Surrogate-model predictions

We ran ML-estimated r2SCAN+rVV10 on Fm-3m Rh(110) on Pm-3m AuZn(100) and found that its work of separation is 4.3 J/m².
We ran ML-estimated r2SCAN+rVV10 on P-3m1 Ti2O(10-10) on P63mc ZnS(0001)A [4H polytype] (remark: this method failed a lab check: work of separation) and found that its work of separation is 2.7 J/m².
When a Re (0001)/diamond-type C (111) stack is calculated with ML-estimated r2SCAN+rVV10 (remark: this method failed its lab check), the work of separation is 2.7 J/m².
We ran ML-estimated r2SCAN+rVV10 on the LaFeO3 (100)/CaZrO3 (001) interface and found that its work of separation is 2.6 J/m².
We ran ML-estimated r2SCAN+rVV10 on the Ta2GaC (0001)/HfTe5 (010) interface and found that its work of separation is 1.9 J/m².
We ran ML-estimated r2SCAN+rVV10 on Pnma GdGaO3(001) on Fm-3m SnTe(110) and found that its work of separation is 0.5 J/m².
When the ZrH2 (101)/NiAl (110) interface is calculated with ML-estimated r2SCAN+rVV10, the work of separation is 2.5 J/m².
When Pm-3m SrTl(110) on C2/m Sc2Si2O7(010) is calculated with ML-estimated r2SCAN+rVV10 (remark: this method failed a lab check: work of separation), the work of separation is 1.1 J/m².
When the CoGe2 (111)/tetragonal YSi2 (101) interface is calculated with ML-estimated r2SCAN+rVV10, the work of separation is 2.2 J/m².
We ran ML-estimated r2SCAN+rVV10 on Zr(0001) on BN(110) (zinc blende structure) (remark: this method failed its lab check) and found that its work of separation is 2.7 J/m².
When the TmAu (100)/Ba2PbO4 (110) interface is calculated with ML-estimated r2SCAN+rVV10 (remark: this method failed a lab check: work of separation), the work of separation is 3.3 J/m².
When the Y3Ge5 (010)/ScTaO4 (010) interface is calculated with ML-estimated r2SCAN+rVV10 (remark: this method failed a lab check: work of separation), the work of separation is 1.3 J/m².